Properties predicted by machine learning for materials that may not exist:

We ran ML-r²SCAN+rVV10 with HSE06 band edges on P3121 BaZnO2(10-12) on Fm-3m NaF(100) and found that its valence-band edge of BaZnO2 above that of NaF is 3.42 eV. We ran ML-r²SCAN+rVV10 with HSE06 band edges on tetragonal Ga2AsP (112) [zincblende (110)] with a tetragonal ZnF2 (100) overlayer and found that its valence-band edge of ZnF2 above that of Ga2AsP is -4.62 eV. We ran ML-r²SCAN+rVV10 with HSE06 band edges on rhombohedral TlSbTe2 (10-11) with a rhombohedral B6As (01-12) overlayer and found that its valence-band edge of B6As above that of TlSbTe2 is -1.71 eV. We ran ML-r²SCAN+rVV10 with HSE06 band edges on stannite Ag2ZnSnS4 (001) with a cubic FeS2 (100) overlayer and found that its valence-band edge of FeS2 above that of Ag2ZnSnS4 is -0.67 eV. When Pnna GeAsSe(001) on Fm-3m CeO2(110) is calculated with ML-r²SCAN+rVV10 with HSE06 band edges, the valence-band edge of GeAsSe above that of CeO2 is 0.16 eV. We ran ML-r²SCAN+rVV10 with HSE06 band edges on R-3c Ga2O3(01-12) on Pnma LaRhO3(001), fit 3 and found that its valence-band edge of Ga2O3 above that of LaRhO3 is -1.86 eV. We ran ML-r²SCAN+rVV10 with HSE06 band edges on tetragonal Ba4As2O (001) with a rock-salt LiF (100) overlayer and found that its valence-band edge of LiF above that of Ba4As2O is -6.08 eV. We ran ML-r²SCAN+rVV10 with HSE06 band edges on rhombohedral Ba2BiSbO6 (11-20) with a zircon-type HfSiO4 (101) overlayer and found that its valence-band edge of HfSiO4 above that of Ba2BiSbO6 is -1.86 eV.